Estimates from a network trained on simulations for possibly hypothetical materials.

ML-r2SCAN gives GeTi38BC39As (P1) an estimated band gap Eg of 0.00 eV. ML-r2SCAN gives intermetallic LaMnTl₂ (Cmcm, orthorhombic) an estimated band gap Eg of 0.00 eV. ML-r2SCAN gives intermetallic KPt₂Al₅ (Immm, orthorhombic) an estimated band gap Eg of 0.00 eV. ML-r2SCAN gives the barium copper silicide Ba₃Cu₄Si₂ (P6̄2m, hexagonal) an estimated band gap Eg of 0.00 eV. ML-r²SCAN+U predicts that Ba₄Mn₄Cr₁₅SiO₄₀ (Fmmm, orthorhombic) has an estimated band gap Eg of 0.17 eV. ML-r2SCAN predicts that the vanadium carbide V₃C₂ (R3̄c, rhombohedral) has an estimated band gap Eg of 0.00 eV. ML-r²SCAN+rVV10 predicts that the scandium hafnium carbide Sc₁₃Hf₁₅C₂₉ (P1, triclinic) has an estimated band gap Eg of 0.00 eV. ML-r²SCANh gives the strontium lanthanum hafnium oxide SrLa₂HfO₆ (R3, rhombohedral) an estimated band gap Eg of 5.58 eV.